Values estimated by a neural network for known or invented materials

crystal & space group & functional & result \\
\hline
monoclinic CsCo$_{2}$Cu$_{22}$As$_{4}$ & C2/m & ML-r²SCAN, quasi-harmonic to first order & r²SCAN orientation-averaged coefficient of linear thermal expansion at 300 K 17.9 ×10⁻⁶ K⁻¹ \\
triclinic TlSr$_{2}$ScV$_{2}$O$_{10}$ & P$\bar{1}$ & ML-r²SCAN, quasi-harmonic to first order & r²SCAN orientation-averaged coefficient of linear thermal expansion at 300 K 8.4 ×10⁻⁶ K⁻¹ \\
trigonal Fe$_{7}$Pt$_{2}$ & P$\bar{3}$1m & ML-r²SCAN, quasi-harmonic to first order & r²SCAN orientation-averaged coefficient of linear thermal expansion at 300 K 10.6 ×10⁻⁶ K⁻¹ \\
cubic Ga$_{3}$Ni$_{4}$Pd$_{9}$ & Pm$\bar{3}$m & ML-r2SCAN & direction-averaged coefficient of linear thermal expansion (CLTE) at 300 K 13.7 ×10⁻⁶ K⁻¹ \\
orthorhombic Mg$_{3}$Sc$_{2}$Al$_{4}$Si$_{8}$ & Pmm2 & ML-r²SCAN, quasi-harmonic to first order & r²SCAN orientation-averaged coefficient of linear thermal expansion at 300 K 13.5 ×10⁻⁶ K⁻¹ \\
orthorhombic Sc$_{2}$Si & Pnma & ML-r²SCAN, quasi-harmonic to first order & r²SCAN orientation-averaged coefficient of linear thermal expansion at 300 K 10.1 ×10⁻⁶ K⁻¹ \\
orthorhombic NbMnRu & Pnma & ML-r²SCAN, quasi-harmonic to first order & r²SCAN orientation-averaged coefficient of linear thermal expansion at 300 K 7.6 ×10⁻⁶ K⁻¹ \\
monoclinic SnWO$_{2}$ & P2/c & ML-r²SCAN+U+rVV10 & direction-averaged coefficient of linear thermal expansion (CLTE) at 300 K 6.4 ×10⁻⁶ K⁻¹ \\
orthorhombic La$_{2}$CrPd$_{3}$As$_{4}$ & Cmmm & ML-r²SCAN, quasi-harmonic to first order & r²SCAN orientation-averaged coefficient of linear thermal expansion at 300 K 14.3 ×10⁻⁶ K⁻¹ \\
cubic Hf$_{10}$Zn$_{2}$FeW$_{4}$ & Ia$\bar{3}$ & ML-r²SCAN, quasi-harmonic to first order & r²SCAN orientation-averaged coefficient of linear thermal expansion at 300 K 7.3 ×10⁻⁶ K⁻¹ \\
monoclinic Ba$_{5}$Pd$_{2}$Zn$_{5}$ & C2/m & ML-r²SCAN, quasi-harmonic to first order & r²SCAN orientation-averaged coefficient of linear thermal expansion at 300 K 19.6 ×10⁻⁶ K⁻¹ \\
rhombohedral Ho$_{6}$Sc$_{2}$In$_{2}$O$_{15}$ & R$\bar{3}$ & ML-r²SCAN, quasi-harmonic to first order & r²SCAN orientation-averaged coefficient of linear thermal expansion at 300 K 6.3 ×10⁻⁶ K⁻¹ \\
orthorhombic Ru$_{5}$Ga$_{3}$Ge$_{2}$ & Cmcm & ML-r²SCAN, quasi-harmonic to first order & r²SCAN orientation-averaged coefficient of linear thermal expansion at 300 K 9.3 ×10⁻⁶ K⁻¹ \\
rhombohedral AlOF & R$\bar{3}$m & ML-r²SCAN, quasi-harmonic to first order & r²SCAN orientation-averaged coefficient of linear thermal expansion at 300 K 8.9 ×10⁻⁶ K⁻¹ \\
CuSi3Ge6C8 & Pmm2 & ML-r2SCAN & direction-averaged coefficient of linear thermal expansion (CLTE) at 300 K 4.0 ×10⁻⁶ K⁻¹ \\
monoclinic CoRh$_{2}$O$_{4}$ & P2/m & ML-r2SCAN & direction-averaged coefficient of linear thermal expansion (CLTE) at 300 K 8.1 ×10⁻⁶ K⁻¹ \\
triclinic LaHfSbO$_{6}$ & P$\bar{1}$ & ML-r²SCAN, quasi-harmonic to first order & r²SCAN orientation-averaged coefficient of linear thermal expansion at 300 K 4.7 ×10⁻⁶ K⁻¹ \\
La2Ga2Ge3 & C2/m & ML-r²SCAN, quasi-harmonic to first order & r²SCAN orientation-averaged coefficient of linear thermal expansion at 300 K 13.0 ×10⁻⁶ K⁻¹ \\
triclinic Y$_{2}$HfTiSnO$_{9}$ & P$\bar{1}$ & ML-r²SCAN, quasi-harmonic to first order & r²SCAN orientation-averaged coefficient of linear thermal expansion at 300 K 7.6 ×10⁻⁶ K⁻¹ \\
hexagonal BiAlTeO$_{6}$ & P$\bar{6}$c2 & ML-r²SCAN, quasi-harmonic to first order & r²SCAN orientation-averaged coefficient of linear thermal expansion at 300 K 6.0 ×10⁻⁶ K⁻¹ \\
Mn3V10Cr2Ge3Sb2 & P4mm & ML-r²SCAN, quasi-harmonic to first order & r²SCAN orientation-averaged coefficient of linear thermal expansion at 300 K 12.0 ×10⁻⁶ K⁻¹ \\
tetragonal ordered Hf$_{1.5}$Zr$_{1.5}$B$_{4}$Ir & P4/m & ML-r²SCAN, quasi-harmonic to first order & r²SCAN orientation-averaged coefficient of linear thermal expansion at 300 K 6.1 ×10⁻⁶ K⁻¹ \\
orthorhombic Sc$_{2}$B$_{3}$ & Cmcm & ML-r2SCAN & direction-averaged coefficient of linear thermal expansion (CLTE) at 300 K 7.1 ×10⁻⁶ K⁻¹ \\
rhombohedral CeRuH$_{6}$ & R$\bar{3}$m & ML-r²SCAN, quasi-harmonic to first order & r²SCAN orientation-averaged coefficient of linear thermal expansion at 300 K 15.3 ×10⁻⁶ K⁻¹ \\
monoclinic HfTi$_{40}$Ru$_{7}$ & C2/m & ML-r²SCAN, quasi-harmonic to first order & r²SCAN orientation-averaged coefficient of linear thermal expansion at 300 K 7.5 ×10⁻⁶ K⁻¹ \\
hexagonal FrK$_{2}$As & P6$_{3}$cm & ML-r2SCAN & direction-averaged coefficient of linear thermal expansion (CLTE) at 300 K 30.9 ×10⁻⁶ K⁻¹ \\
Sr2Ag3Sn6 & P-62m & ML-r²SCAN, quasi-harmonic to first order & r²SCAN orientation-averaged coefficient of linear thermal expansion at 300 K 19.7 ×10⁻⁶ K⁻¹ \\
orthorhombic CaNb$_{2}$O$_{6}$ & Pbcn & ML-r2SCAN & direction-averaged coefficient of linear thermal expansion (CLTE) at 300 K 7.7 ×10⁻⁶ K⁻¹ \\
orthorhombic ThGe & Pnma & ML-r2SCAN & direction-averaged coefficient of linear thermal expansion (CLTE) at 300 K 9.9 ×10⁻⁶ K⁻¹ \\
rhombohedral Ag$_{8}$Ir$_{8}$O$_{27}$ & R3m & ML-r²SCAN, quasi-harmonic to first order & r²SCAN orientation-averaged coefficient of linear thermal expansion at 300 K 7.5 ×10⁻⁶ K⁻¹ \\
La3Al5Fe2Ni3 & Cmmm & ML-r²SCAN, quasi-harmonic to first order & r²SCAN orientation-averaged coefficient of linear thermal expansion at 300 K 11.8 ×10⁻⁶ K⁻¹ \\
orthorhombic Li$_{3}$TaNb$_{2}$O$_{9}$ & Pna2$_{1}$ & ML-r²SCAN, quasi-harmonic to first order & r²SCAN orientation-averaged coefficient of linear thermal expansion at 300 K 12.4 ×10⁻⁶ K⁻¹ \\